* Ca-Pt compound Ca₃Pt [Cmcm, orthorhombic]: ML-PBEsol room-temperature resistivity 22.6 μΩ·cm
* Hf-V-Ru compound Hf₅VRu₄ [P4/mmm, tetragonal]: ML-r2SCAN room-temperature resistivity 18.4 μΩ·cm
* Hf₂OTe [P1̄, triclinic]: ML-PBEsol with spin–orbit coupling room-temperature resistivity 79 μΩ·cm
* AsGa₂Pd₁₁S₉ [C2/m, monoclinic]: ML-r2SCAN room-temperature resistivity 103 μΩ·cm